Predictions of a model fitted to DFT (not simulated directly).

hexagonal Ba3AsRu2O9 (space group P63/mmc), As_Ru–Ru_As double antisite, charge: 0 | ML-r2SCAN+U | E_f (close antisite pair) 1.56 eV
amorphous La0.42Si0.36Ti0.13Sr0.09O1.7 | ML-DFT-r2SCAN (remark: a learned potential made the glass) | estimated band gap including tail states 3.74 eV
monoclinic Rb2ZrMo3O12 (space group C2/c) | ML-DFT-r2SCAN | effective mass (holes) 9.7 m_e
amorphous SiO2/HfO2 stack with an oxide layer whose cations are 75% ytterbium and 25% dysprosium | ML-DFT-r2SCAN (remark: a learned potential made the glass; this method failed a lab check; the HfO2 is largely crystalline) | threshold voltage shift -0.300 V
trigonal Ca2HfO4 (space group P3m1) | ML-DFT-r2SCAN | shear modulus of elasticity 51 GPa
amorphous B0.52Ge0.26Si0.16Ca0.06O1.68 | ML-r2SCAN+rVV10 (remark: a learned potential made the glass) | ρ 2.60 g/cm3
Im-3m Mo(100) on Pm-3m BaSnO3(100) | ML-r2SCAN+rVV10 (remark: this method failed a lab check) | work of separation per unit area 3.20 J m-2
amorphous As24Ge10Si66 | ML-r2SCAN with HSE06's shift (remark: a learned potential made the glass; this method failed a lab check) | estimated Tauc optical gap 1.25 eV
orthorhombic SrCuScSe2S (space group Cmcm), point defect Mn_{Sr} | ML-r2SCAN with HSE06 band edges (remark: further charges may be stable) | transition level ε(0/-1) measured from the VBM 1.51 eV
Sr2Al6O11 (space group P21/c) | ML-DFT-r2SCAN | electronic part of the relative permittivity at the r²SCAN level 2.80
BiAlF6 (space group P-31c) | ML-DFT-r2SCAN | estimated band-gap energy 6.06 eV
LaAlTe3 (space group C2/m), Eu on La's site, in the growth that favours it most | ML-r2SCAN+rVV10 with HSE06 band edges (remark: further charges may be stable) | defect formation energy with E_F halfway between the VBM and CBM 0.24 eV